formula & space group & functional & electron effective mass [electron masses] \\
\hline
La2Nb2PoGe2Se10S2 & P21/m & ML-r²SCAN+rVV10 & 0.75 \\
Co$_4$LiO$_8$ & Cm & ML-r²SCAN+U & 10.7 \\
LiTlUS$_3$ & Cmcm & ML-r²SCAN+rVV10 & 4.5 \\
AlZn$_2$InO$_5$ & P6$_3$/mmc & ML-r²SCAN & 0.30 \\
Tl$_3$Sm$_3$PaSe$_8$ & R-3m & ML-r²SCAN+rVV10 & 1.79 \\
Ag$_2$VF$_6$ & P2$_1$/c & ML-r²SCAN+U & 23.2 \\
Tl2InCrBr6 & P21/c & ML-r²SCAN+U+rVV10 & 2.00 \\
Ga$_2$V$_5$O$_{15}$ & Pc & ML-r²SCAN+U & 8.0 \\
rhombohedral AgTlNa$_2$Cl$_6$ & R3, No. 146 & ML-r²SCAN & 0.65 \\
NiTeI$_6$ & C2/c & ML-r²SCAN+U+rVV10 & 1.81 \\
CaLaAgSe$_2$S & Cmcm & ML-r²SCAN+rVV10 & 0.82 \\
SrNi$_3$Ti$_4$O$_{12}$ & Im-3 & ML-r²SCAN, without spin-orbit coupling, over all directions & 0.99 \\